Approximate values from a learned model for possibly hypothetical materials:

ML-DFT-r2SCAN run on amorphous 66SiO2-29.3ZrO2-4.7Li2O (mol%) (remark: a learned potential made the glass) finished: static dielectric constant = 7.40
ML-DFT-r2SCAN run on amorphous 46Ta2O5-38.7HfO2-15.3Al2O3 (mol%) (remark: a learned potential made the glass) finished: static dielectric constant = 15.9